orthorhombic PtGe₂(110)/SiC(110) [F4̄3m] Schottky contact by ML-r2SCAN+rVV10 with HSE06 band edges (remark: this method failed a lab check) → electron barrier 0.7 eV
C49 HfGe₂(001)/brownmillerite Ca₂Al₂O₅(010) Schottky contact by ML-r2SCAN+rVV10 with HSE06 band edges (remark: this method failed a lab check) → electron barrier 1.7 eV